These calculated values have been blurred a little, so none is exact.

If you need the grain boundary segregation energy for the lowest-energy site for N in Ti at 800 K, approximate r2SCAN meta-GGA gives about -0.3 eV.
According to approximate r2SCAN meta-GGA, the grain boundary segregation energy for the lowest-energy site for thallium in rhodium at 500 K equals -1.08 eV.
The approximate r2SCAN meta-GGA grain boundary segregation energy for the lowest-energy site for Ru in Au at 750 K is about -0.05 eV.
For the grain boundary segregation energy for the lowest-energy site for antimony in ruthenium at 500 K, the approximate r2SCAN meta-GGA value is about -0.87 eV.
Here the grain boundary segregation energy for the lowest-energy site for lead in ruthenium at 400 K is given by approximate r2SCAN meta-GGA as -1.42 eV.
For the grain boundary segregation energy for the lowest-energy site of sodium in silver at 500 K, approximate r2SCAN meta-GGA yields about -0.08 eV.
When vanadium in tungsten at 850 K is treated with approximate r2SCAN meta-GGA, the grain boundary segregation energy for the lowest-energy site is -0.1 eV.
Turning to indium in aluminum at 700 K, the approximate r2SCAN meta-GGA grain boundary segregation energy for the lowest-energy site amounts to -0.9 eV.
Note that the approximate r2SCAN meta-GGA grain boundary segregation energy for the lowest-energy site for Pb in Ta at 700 K is -0.48 eV.
In the approximate r2SCAN meta-GGA description of chromium in copper at 800 K, the grain boundary segregation energy for the lowest-energy site is 0.00 eV.
Estimated grain boundary segregation energy for the lowest-energy site for lithium in copper at 800 K (approximate r2SCAN meta-GGA): 0.01 eV.
With exchange and correlation described by approximate r2SCAN meta-GGA, the grain boundary segregation energy for the lowest-energy site for beryllium in copper at 400 K is -0.50 eV.
When boron in cobalt at 700 K is treated with approximate r2SCAN meta-GGA, the grain boundary segregation energy for the lowest-energy site is -2.3 eV.
